- CaSc3Au4 in I4/mmm: ML-r²SCAN plasma frequency 5.00 eV
- La₅FeZn₂ in Pbam, no. 55: ML-r²SCAN plasma frequency 2.10 eV
- Ce₂W₂C₃ in C2/m, no. 12: ML-r²SCAN plasma frequency 2.27 eV
- Sc₂MnCrInTe₆ in C2/m, no. 12: ML-r2SCAN+rVV10 plasma frequency 1.47 eV
- SrPd₅Ir₇ in Imm2, no. 44: ML-r²SCAN plasma frequency 3.33 eV
- Ac₈La₃Nd₄Sb₁₅ in P1, no. 1: ML-r²SCAN plasma frequency 0.67 eV
- CaHgSn₂P₂ in P3̄m1, no. 164: ML-r²SCAN plasma frequency 3.06 eV
- Sr₂FeTiO₆ in P4/mmm, no. 123: ML-r2SCAN+U plasma frequency 2.35 eV
- La₂Bi₂As in P2/m, no. 10: ML-r2SCAN+rVV10 plasma frequency 3.39 eV
- Ni₈Sn₂As in C2/m, no. 12: ML-r²SCAN plasma frequency 3.92 eV
- Ti₂VW in F4̄3m, no. 216: ML-r²SCAN plasma frequency 5.41 eV
- Mg3Zn9Ag2Pt2 in I4/mmm: ML-r²SCAN plasma frequency 5.55 eV
- BaPt₅Cu₂ in Immm, no. 71: ML-r²SCAN plasma frequency 3.86 eV
- V₁₁Sn₅ in P4̄m2, no. 115: ML-r²SCAN plasma frequency 1.30 eV
- Hf₄Zn₄Cu₈IrRh in P3m1, no. 156: ML-r²SCAN plasma frequency 3.04 eV
- Sc₄AlSi₇ in I4̄m2, no. 119: ML-r²SCAN plasma frequency 3.45 eV
- Y₃SnS₂ in P3̄m1, no. 164: ML-r²SCAN plasma frequency 3.58 eV
- AgScSbS₄ in Imma, no. 74: ML-r²SCAN plasma frequency 2.05 eV
- Y₆Ga₂Al in Pnma, no. 62: ML-r²SCAN plasma frequency 1.30 eV
- SrAgTaTe3 in P21/m: ML-r2SCAN+rVV10 plasma frequency 1.06 eV
- Ca₃RuAl₃Ge₂ in P6̄2m, no. 189: ML-r²SCAN plasma frequency 3.25 eV
- SrLaGa in Cmcm, no. 63: ML-r²SCAN plasma frequency 2.32 eV
- BaPd₃Si₅ in Cm, no. 8: ML-r²SCAN plasma frequency 3.93 eV
- NiAsF in Pmn2₁, no. 31: ML-r²SCAN plasma frequency 2.18 eV
- CaAuTl in Imm2: ML-r²SCAN plasma frequency 4.23 eV
- Sc4PdInGa2 in R-3m: ML-r²SCAN plasma frequency 3.39 eV
- La₆PdAg in I4/mmm, no. 139: ML-r²SCAN plasma frequency 2.88 eV
- ZnGaSn in F-43m: ML-r²SCAN plasma frequency 9.50 eV
- CaNiSn in Cm, no. 8: ML-r²SCAN plasma frequency 3.24 eV
- MnRhIrPt in Pmmm, no. 47: ML-r²SCAN plasma frequency 5.06 eV
- Ca3Al29Zn31 in Im-3m: ML-r2SCAN, from the Fermi surface mean plasma frequency 4.18 eV
- Ti₄AgIn₅ in P4/mmm, no. 123: ML-r²SCAN plasma frequency 3.07 eV